compound; theory; contact potential [eV]
cubic Mo3Ge (100) on hexagonal Ru2B3 (10-11); ML-r2SCAN+rVV10; -0.91